Machine-learning estimates for real and hypothetical materials.

With ML-DFT-r2SCAN, we obtain for Sc<sub>2</sub>Ni<sub>3</sub>PtSi<sub>4</sub> (#115) a plasmonic figure of merit −ε′/ε″ at 633 nm of 0.01. With ML-DFT-r2SCAN, we obtain for HfVSn<sub>4</sub> (#140) a plasmonic figure of merit −ε′/ε″ at 633 nm of 0.02. Calculations on NdTi<sub>4</sub>Ga<sub>2</sub>Cu<sub>3</sub>P<sub>2</sub>Rh<sub>2</sub> (#123) with ML-DFT-r2SCAN yield a plasmonic figure of merit −ε′/ε″ at 633 nm of 0.00. With ML-DFT-r2SCAN, we obtain for BaCa5 (C2/m) a plasmonic figure of merit −ε′/ε″ at 633 nm of 1.76. With ML-DFT-r2SCAN, we obtain for Ba<sub>2</sub>Au<sub>6</sub>ZnSi (#225) a plasmonic figure of merit −ε′/ε″ at 633 nm of 0.34. Calculations on Mg3Ag3AuZn2 (P-62m) with ML-DFT-r2SCAN yield a plasmonic figure of merit −ε′/ε″ at 633 nm of 1.17. Calculations on Zr<sub>8</sub>AuCu<sub>2</sub> (#12) with ML-DFT-r2SCAN yield a plasmonic figure of merit −ε′/ε″ at 633 nm of 0.21. With ML-DFT-r2SCAN, we obtain for KSe2 (Immm) a plasmonic figure of merit −ε′/ε″ at 633 nm of 0.42. Calculations on SrYCo (#107) with ML-DFT-r2SCAN yield a plasmonic figure of merit −ε′/ε″ at 633 nm of 0.14. Calculations on Ba<sub>2</sub>Au<sub>6</sub>Sn<sub>3</sub> (#189) with ML-DFT-r2SCAN yield a plasmonic figure of merit −ε′/ε″ at 633 nm of 0.29. With ML-DFT-r2SCAN, we obtain for Mg<sub>5</sub>Cr<sub>5</sub>Ga<sub>2</sub> (#194) a plasmonic figure of merit −ε′/ε″ at 633 nm of 0.21. With ML-DFT-r2SCAN, we obtain for CuPdAgIn (#216) a plasmonic figure of merit −ε′/ε″ at 633 nm of 4.30. With ML-DFT-r2SCAN, we obtain for In<sub>2</sub>Ti<sub>4</sub>Si<sub>3</sub>N<sub>3</sub> (#75) a plasmonic figure of merit −ε′/ε″ at 633 nm of 0.05. With ML-DFT-r2SCAN, we obtain for Tl<sub>5</sub>PbSi<sub>3</sub> (#15) a plasmonic figure of merit −ε′/ε″ at 633 nm of 0.13. With ML-DFT-r2SCAN, we obtain for SrPdGa<sub>6</sub> (#123) a plasmonic figure of merit −ε′/ε″ at 633 nm of 0.18. With ML-DFT-r2SCAN, we obtain for LaTa<sub>4</sub>Ga<sub>5</sub>P<sub>12</sub> (#34) a plasmonic figure of merit −ε′/ε″ at 633 nm of 0.04. Calculations on MgHfCo<sub>4</sub> (#216) with ML-DFT-r2SCAN yield a plasmonic figure of merit −ε′/ε″ at 633 nm of 0.28. Calculations on BaPd<sub>2</sub>Ag (#166) with ML-DFT-r2SCAN yield a plasmonic figure of merit −ε′/ε″ at 633 nm of 0.07. Calculations on Pd<sub>5</sub>InCs<sub>2</sub> (#139) with ML-DFT-r2SCAN yield a plasmonic figure of merit −ε′/ε″ at 633 nm of 0.09. With ML-DFT-r2SCAN, we obtain for Y<sub>2</sub>Co<sub>3</sub>Ga<sub>5</sub> (#72) a plasmonic figure of merit −ε′/ε″ at 633 nm of 0.03. With ML-DFT-r2SCAN, we obtain for Lu<sub>3</sub>Mg<sub>6</sub>TaAu<sub>6</sub> (#99) a plasmonic figure of merit −ε′/ε″ at 633 nm of 0.75. With ML-DFT-r2SCAN, we obtain for Zr<sub>5</sub>Au<sub>4</sub> (#193) a plasmonic figure of merit −ε′/ε″ at 633 nm of 0.20. Calculations on SrLaC<sub>4</sub> (#74) with ML-DFT-r2SCAN yield a plasmonic figure of merit −ε′/ε″ at 633 nm of 1.06. Calculations on PrCd2 (P6/mmm) with ML-DFT-r2SCAN yield a plasmonic figure of merit −ε′/ε″ at 633 nm of 0.33.